ML estimates for real and hypothetical materials

ScPTe (space group Pmmn), (010) surface / ML-r2SCAN+rVV10 / vacuum work function 5.23 eV
Sr3Ga2SbO9 (space group P-3m1), (10-10) surface / ML-r2SCAN / vacuum work function 5.95 eV